Predictions of a model fitted to DFT (not calculations)

At the ML-r2SCAN+rVV10 with HSE06 band edges level, the diiron boride (211)/rhombohedral lanthanum aluminate (01-12) interface, coincidence cell 3 (remark: this method failed a lab check) shows an electron barrier of 2.35 eV.

At the ML-r2SCAN+rVV10 with HSE06 band edges level, the copper dialuminide (110)/potassium nitrate (11-20) interface (remark: this method failed a lab check) shows an electron barrier of 0.79 eV.

At the ML-r2SCAN+rVV10 with HSE06 band edges level, the tantalum nitride (10-10) (P-6m2)/gallium fluoride (01-12) interface (remark: this method failed a lab check) shows an electron barrier of 1.68 eV.

According to ML-r2SCAN+rVV10 with HSE06 band edges, the gold (111)/orthorhombic cesium lead bromide (010) interface (remark: this method failed a lab check) has an electron barrier of 0.97 eV.